R32 Ni$_{3}$Se$_{2}$(10$\bar{1}$1)/P6$_{3}$/mmc Nb$_{2}$GaC(0001) interface
functional: ML-r2SCAN+rVV10
remark: this method failed a lab check
ideal work of separation: 3.28 J m-2

P2$_{1}$/m ZrTe$_{3}$(001)/Ia$\bar{3}$ Y$_{2}$O$_{3}$(110) interface
functional: ML-r2SCAN+rVV10
remark: this method failed a lab check
ideal work of separation: 0.43 J m-2